Predictions of a model fitted to DFT for materials that may not exist:

According to ML-r2SCAN, B$_{45}$W$_{34}$Ta$_{21}$ glass (remark: a learned potential made the glass) has a density of 14.64 g/cm³.
At the ML-r2SCAN level, B$_{48}$W$_{47}$Nb$_{5}$ glass (remark: a learned potential made the glass) shows a density of 14.04 g/cm³.
At the ML-r²SCAN+rVV10 level, Si$_{0.57}$Zr$_{0.43}$O$_{1.24}$N$_{0.51}$ glass (remark: a learned potential made the glass) shows a density of 3.90 g/cm³.
At the ML-r²SCAN+rVV10 level, SiO$_{2}$/Ta$_{2}$O$_{5}$-doped HfO$_{2}$ glass (7.2 mol% SiO$_{2}$ and 3.1 mol% Ta$_{2}$O$_{5}$) (remark: a learned potential made the glass) shows a density of 8.93 g/cm³.
According to ML-r²SCAN+rVV10, S$_{51}$Te$_{36}$Ge$_{13}$ glass (remark: a learned potential made the glass) has a density of 3.93 g/cm³.
According to ML-r²SCAN+rVV10, amorphous Si79Hf21 oxide (remark: a learned potential made the glass) has a density of 3.44 g/cm³.
According to ML-r²SCAN+rVV10, SiO$_{2}$-TiO$_{2}$-PbO glass (23 mol% TiO$_{2}$ and 17 mol% PbO, balance SiO$_{2}$) (remark: a learned potential made the glass) has a density of 3.60 g/cm³.
At the ML-r²SCAN+rVV10 level, La$_{2}$O$_{3}$-SiO$_{2}$ glass (30.5 mol% SiO$_{2}$, balance La$_{2}$O$_{3}$) (remark: a learned potential made the glass) shows a density of 5.79 g/cm³.
At the ML-r²SCAN+rVV10 level, ZnO-doped SiO$_{2}$ glass (3 mol% ZnO) (remark: a learned potential made the glass) shows a density of 2.25 g/cm³.
According to ML-r²SCAN+rVV10, ZnO-SnO$_{2}$-Al$_{2}$O$_{3}$-Ga$_{2}$O$_{3}$ glass (32.2 mol% SnO$_{2}$, 12.6 mol% Al$_{2}$O$_{3}$ and 2.3 mol% Ga$_{2}$O$_{3}$, balance ZnO) (remark: a learned potential made the glass) has a density of 5.45 g/cm³.
At the ML-r²SCAN+rVV10 level, amorphous Hg41Al26Bi18Zr15 oxide (remark: a learned potential made the glass) shows a density of 6.80 g/cm³.
At the ML-r²SCAN+rVV10 level, amorphous Si50P32Al18 oxide (remark: a learned potential made the glass) shows a density of 2.33 g/cm³.
According to ML-r²SCAN+rVV10, Te$_{87}$Ga$_{13}$ glass (remark: a learned potential made the glass) has a density of 5.59 g/cm³.
At the ML-r²SCAN+rVV10 level, Al$_{2}$O$_{3}$-HfO$_{2}$-Nb$_{2}$O$_{5}$-PbO glass (27.2 mol% Al$_{2}$O$_{3}$, 15 mol% PbO and 8.8 mol% Nb$_{2}$O$_{5}$, balance HfO$_{2}$) (remark: a learned potential made the glass) shows a density of 6.57 g/cm³.
At the ML-r²SCAN+rVV10 level, B$_{2}$O$_{3}$-MgO-CaO glass (27.7 mol% MgO and 26.3 mol% CaO, balance B$_{2}$O$_{3}$) (remark: a learned potential made the glass) shows a density of 2.53 g/cm³.
According to ML-r2SCAN, glassy Co$_{71}$B$_{15}$Hf$_{14}$ (remark: a learned potential made the glass) has a density of 10.02 g/cm³.
At the ML-r²SCAN+rVV10 level, amorphous Al61Zn21Si18 oxide (remark: a learned potential made the glass) shows a density of 3.38 g/cm³.
At the ML-r²SCAN+rVV10 level, Lu$_{0.48}$Al$_{0.33}$Hf$_{0.19}$O$_{0.65}$N$_{0.63}$ glass (remark: a learned potential made the glass) shows a density of 7.97 g/cm³.
At the ML-r²SCAN+rVV10 level, Te$_{43}$In$_{42}$Hf$_{15}$ glass (remark: a learned potential made the glass) shows a density of 6.98 g/cm³.
According to ML-r²SCAN+rVV10, amorphous Pt48Si34Zr18 oxynitride with 6% N (remark: a learned potential made the glass) has a density of 5.82 g/cm³.
At the ML-r²SCAN+rVV10 level, amorphous Mg16In13Se71 (remark: a learned potential made the glass) shows a density of 4.59 g/cm³.
At the ML-r²SCAN+rVV10 level, amorphous Ag49Sb14Se21Te16 (remark: a learned potential made the glass) shows a density of 7.35 g/cm³.
At the ML-r²SCAN+rVV10 level, amorphous Ge22Si78 (remark: a learned potential made the glass) shows a density of 3.98 g/cm³.
According to ML-r²SCAN+rVV10, amorphous Te70Ta30 oxide (remark: a learned potential made the glass) has a density of 6.15 g/cm³.